Ta–Cu–Hf–Ti glass (40 at.% Ta, 26 at.% Cu, 19 at.% Hf and 15 at.% Ti) by ML-DFT-r2SCAN (remark: a learned potential made the glass) => density 12.6 g/cm³
Ge–Sb–Se glass (43 at.% Ge, 34 at.% Sb and 23 at.% Se) by ML-r2SCAN+rVV10 (remark: a learned potential made the glass) => density 5.4 g/cm³
amorphous Co75Hf9P16 by ML-DFT-r2SCAN (remark: a learned potential made the glass) => density 9.3 g/cm³
silicon zirconium boron oxide glass (Zr/(Si+Zr+B) = 0.13, B/(Si+Zr+B) = 0.05) by ML-r2SCAN+rVV10 (remark: a learned potential made the glass) => density 2.5 g/cm³
amorphous Te90Lu10 oxynitride with 20% N by ML-r2SCAN+rVV10 (remark: a learned potential made the glass) => density 5.7 g/cm³
hafnium silicon titanium oxide glass (Hf₀.₆₉Si₀.₂₄Ti₀.₀₇O₂) by ML-r2SCAN+rVV10 (remark: a learned potential made the glass) => density 7.3 g/cm³
amorphous B61Fe29Hf10 oxide by ML-r2SCAN+rVV10 (remark: a learned potential made the glass) => density 3.8 g/cm³
Ge–Te–Se–S glass (47 at.% Ge, 20 at.% Te, 18 at.% Se and 15 at.% S) by ML-r2SCAN+rVV10 (remark: a learned potential made the glass) => density 4.7 g/cm³
amorphous Ta50Ge30Al20 oxide by ML-r2SCAN+rVV10 (remark: a learned potential made the glass) => density 5.8 g/cm³
TaHfSrZrOx glass (Ta:Hf:Sr:Zr = 37:27:23:13) by ML-r2SCAN+rVV10 (remark: a learned potential made the glass) => density 7.2 g/cm³
Co–Fe–Si–B glass (37 at.% Co, 19 at.% Fe, 15 at.% Si and 29 at.% B) by ML-DFT-r2SCAN (remark: a learned potential made the glass) => density 7.0 g/cm³
amorphous Hf90Al6Si4 oxide by ML-r2SCAN+rVV10 (remark: a learned potential made the glass) => density 9.0 g/cm³
amorphous Bi46Zr42Cu12 oxide by ML-r2SCAN+rVV10 (remark: a learned potential made the glass) => density 7.0 g/cm³
Sn–Nb–Ge glass (42 at.% Sn, 30 at.% Nb and 28 at.% Ge) by ML-r2SCAN+rVV10 (remark: a learned potential made the glass) => density 7.1 g/cm³
Sn-In-O glass (cation ratio Sn:In = 74:26) by ML-r2SCAN+rVV10 (remark: a learned potential made the glass) => density 6.7 g/cm³
amorphous Sb44W13Te43 by ML-r2SCAN+rVV10 (remark: a learned potential made the glass) => density 6.4 g/cm³
Na–Ge–As–P glass (42 at.% Na, 18 at.% Ge, 25 at.% As and 15 at.% P) by ML-r2SCAN+rVV10 (remark: a learned potential made the glass) => density 3.7 g/cm³
yttrium magnesium oxide glass (Mg/(Y+Mg) = 0.16) by ML-r2SCAN+rVV10 (remark: a learned potential made the glass) => density 4.9 g/cm³
Al–Sb–Te glass (22 at.% Al, 17 at.% Sb and 61 at.% Te) by ML-r2SCAN+rVV10 (remark: a learned potential made the glass) => density 5.1 g/cm³
Mg-Si-Ca-O-N glass (cation ratio Mg:Si:Ca = 56:38:6, N/(N+O) = 0.14) by ML-r2SCAN+rVV10 (remark: a learned potential made the glass) => density 2.9 g/cm³
AlLaSiOx glass (Al:La:Si = 66:21:13) by ML-r2SCAN+rVV10 (remark: a learned potential made the glass) => density 3.9 g/cm³
Hf–Co glass (71 at.% Hf and 29 at.% Co) by ML-DFT-r2SCAN (remark: a learned potential made the glass) => density 13.3 g/cm³
Ti–Ni–Te–Se glass (26 at.% Ti, 6 at.% Ni, 33 at.% Te and 35 at.% Se) by ML-r2SCAN+rVV10 (remark: a learned potential made the glass) => density 5.0 g/cm³
Ge–Se–S glass (45 at.% Ge, 24 at.% Se and 31 at.% S) by ML-r2SCAN+rVV10 (remark: a learned potential made the glass) => density 4.0 g/cm³